# Machine-learning estimates for known or invented materials (not simulated directly)

When amorphous As15Ge33Se11Te41 is calculated with ML-r²SCAN+rVV10 (remark: a learned potential made the glass), the mass density is 5.2 g/cm³.